Approximate values from a learned model for real and hypothetical materials (not calculations).

We ran ML-r²SCAN on orthorhombic Y$_5$RhPd$_2$ in Pbam and found that its interband part of Im ε(ω) at a photon energy of 3 eV is 9.6.
We ran ML-r²SCAN+rVV10 on ScAlSe3 in #216 (300 K) and found that its median heat-carrier speed is 2.25 km s⁻¹.
We ran ML-r²SCAN+rVV10 on orthorhombic Cu$_2$HgSiPo$_2$Se$_2$ in Fmm2 (at a temperature of 300 K) and found that its C$_V$ per unit volume is 1.53 MJ/(m³ K).
When Zn3HgTe4 in I-42m is calculated with ML-r²SCAN+rVV10, the estimated band-gap deformation potential dE_g/d ln V is -4.00 eV.
When KSbCl4F2 in P42/m is calculated with ML-r²SCAN+rVV10 shifted to the HSE06 gap, the refractive index along the c axis at 589 nm is 1.67.
We ran ML-r²SCAN on orthorhombic Tl$_3$BSe$_2$S in P2$_1$2$_1$2 and found that its electronic polarizability volume is 32.0 Å³ per formula unit.
We ran ML-r²SCAN+rVV10 on tetragonal CsSH in I4/m and found that its crystal density is 3.57 g cm⁻³.
We ran ML-r²SCAN+rVV10 on Ca$_2$Ta$_2$O$_7$(100) deposited on WSe$_2$(0001) and found that its shortest nearest-neighbor distance across the interface is 2.85 Å.